# A fitted model's guesses (not calculations)

Cu3Ir4Sn (Cmmm) by ML-r²SCAN => predicted electronic band gap 0.0 eV